compound & theory & remark & work of interfacial separation per unit area [J/m2] \\
\hline
Cu$_3$Au(111)/TaSi$_2$(10−11) stack & ML-r2SCAN+rVV10 & this method failed a lab check & 2.98 \\
Ba(110) on TiSi2(010) (C49 structure) & ML-r2SCAN+rVV10 & this method failed a lab check & 1.76 \\
CuPd(110)/4H-structured SiC(11−20) stack & ML-r2SCAN+rVV10 & this method failed a lab check & 2.99 \\
Y(0001)/C49-structured TiSi$_2$(001) stack & ML-r2SCAN+rVV10 & this method failed a lab check & 3.08 \\
Cu(111)/PdSi(011) stack & ML-r2SCAN+rVV10 & this method failed a lab check & 2.83 \\
CuZn(110)/MgCO$_3$(10−14) stack & ML-r2SCAN+rVV10 & this method failed a lab check & 0.40 \\
Na(110)/Ta$_2$C(0001) stack & ML-r2SCAN+rVV10 & this method failed a lab check & 1.51 \\
Ta(110) on Pd-ended PdCoO2(0001) (delafossite structure) & ML-r2SCAN+rVV10 & this method failed a lab check & 6.04 \\
Pb(111)/La$_2$SiO$_5$(100) stack & ML-r2SCAN+rVV10 & this method failed a lab check & 0.58 \\
Sr(001)/MoC(10−10) stack & ML-r2SCAN+rVV10 & this method failed a lab check & 2.27 \\
Rh(001)/SrVO$_3$(110) stack & ML-r2SCAN+rVV10 & this method failed a lab check & 1.75 \\
CoAl(110)/Ti$_2$N(110) stack & ML-r2SCAN+rVV10 & this method failed a lab check & 3.21 \\